# Predictions of a model fitted to DFT for real and hypothetical materials (not simulated directly)

TmSO$_{4}$ (I4$_{1}$22) was studied in ML-r²SCAN+U, where its hole mass equals 4 m₀.